Estimates from a network trained on simulations for known or invented materials (not calculations)

ML-r²SCAN+rVV10 run on NH4SnI3 [Pnma] finished: hole mass = 0.76 m_e
ML-r²SCAN+rVV10 run on Rb2GaAs2 [P21/c] finished: hole mass = 2.04 m_e